# Predictions of a model fitted to DFT for materials that may not exist (not simulated directly)

With an ML model of a dielectric-dependent hybrid with spin–orbit coupling, we obtain for La0.5Y0.5Al0.5In0.5O3/PbHf0.25Ge0.75O3 on PbZr0.25Ti0.75O3(001) (remark: this method failed a lab check) a hole barrier from the first layer into the second of -1.0 eV.
With ML-DFT (r2SCAN), we obtain for CdCu(110) (#221) an adsorption energy of S by r2SCAN of -1.3 eV.